Estimates, from a fitted model

For each compound: ML-estimated band gap [electronvolts]; ML-estimated static dielectric constant
In0.9Cs0.1I3 = 2.4 8.2
EuAgPSe4 = 2.0 11.7
PTeS2F6 = 3.2 6.4
P0.9GaSb0.1 = 2.0 11.8
NaYSe2 = 3.2 12.3
Li2Mn3Sb2S10 = 1.5 16.2
MgHg3(OCl2)2 = 2.9 9.5
Eu0.1Pb0.9S = 0.9 115
TlEr0.15Ho0.85Se2 [R-3m, rhombohedral] = 1.5 23.2
Mn0.2TePb0.8 = 0.46 111
RbTm3CdSb3As = 0.43 17.1
Cu0.18Na2.82N = 1.1 9.5
La3NdWO9 = 3.6 22.9
Gd0.75Sc1.25Se3 = 1.2 21.3
Sr2As1.53Bi0.47Se5 = 1.2 28.3
Bi0.8La1.2Sn2Te7 = 0.23 35.8
Nb0.8Ta0.2BO4 = 4.3 16.7
RbAs0.03P0.97PbO4 = 4.3 16.8
Na2In2GeTe6 = 1.5 11.6
Li2Ga2SeS3 = 3.7 7.8
CuAl0.89Ga1.11O4 = 2.6 10.2
InPNi2O6 = 3.5 9.0
Be2O0.05Se0.95S = 3.8 7.5
GaCr4S7.9Te0.1 = 1.0 11.8